Estimates from a network trained on simulations for known or invented materials (not calculations)

| Formula | Space group | Case | Theory | Remark | Result |
|---|---|---|---|---|---|
| TmRbO2 | R-3m, No. 166 | oxygen-site chlorine (ClO), defect formation energy minimized over growth conditions | ML-r2SCAN with HSE06 band edges | further charges may be stable | formation energy for EF in the middle of the band gap 2.13 eV |
| Ga2InAg3Se6 | I-4, No. 82 | selenium-site fluorine (FSe) | an ML model of the study of a defect (r2SCAN+rVV10, against HSE06's band edges) | further charges may be stable | defect formation energy (DFE) with EF at the center of the band gap, under defect-favoring growth conditions 1.26 eV |